Estimates from a network trained on simulations:

Calculations on the (105) surface of LuTa2N2 (space group Immm) with ML-r²SCAN yield an E_vac − EF of 3.24 eV. Calculations on a-Hf-Al-Zr-O (cation ratio Hf:Al:Zr = 38:31:31) with ML-r2SCAN+rVV10 (remark: a learned potential made the glass) yield a mass per unit volume of 6.59 g/cm^3. With ML-HSE06+SOC, we obtain for the magnesium sulfide/tin heterojunction, strained to GaAs (001) (remark: this method failed a lab check) a conduction-band edge of Sn above that of MgS of -0.58 eV. Calculations on tetragonal Na2Mg (space group P4/nmm, #129) with ML-r²SCAN yield a bulk modulus B of 12.8 GPa. Calculations on cubic TaB (space group F-43m, #216) with ML-HSE06+D3 yield an estimated Eg of 0.00 eV. With ML-r2SCAN with HSE06's shift, we obtain for amorphous germanium-tellurium-selenium (57 at.% Ge, 11 at.% Te and 32 at.% Se) (remark: a learned potential made the glass; this method failed a lab check) an estimated optical band gap Eg from the Tauc plot of 0.50 eV. Calculations on amorphous W35Cu33Ta25Pb7 oxide with ML-r2SCAN+rVV10 (remark: a learned potential made the glass) yield a formation energy of -2.26 eV atom⁻¹. With ML-r²SCAN, we obtain for monoclinic CuN (space group P21/m, #11) a resistivity ρ at 300 K of 27.0 μΩ cm. Calculations on a dilute Au dopant in cubic Mn (space group Im-3m, #229) with ML-r²SCAN yield an E_sol relative to the pure solute element of -0.13 eV. Calculations on trigonal Cs2Th4BeAs2P6 (space group P-3m1, #164) with ML-HSE06 yield an estimated Eg of 0.30 eV. Calculations on amorphous Ni88Ti12 oxynitride with 7% N with ML-r²SCAN (remark: a learned potential made the glass) yield a low-frequency dielectric constant of 14.5. With ML-r²SCAN, we obtain for BaPd2InSn (space group P4/nmm) a ħω_p of 4.30 eV.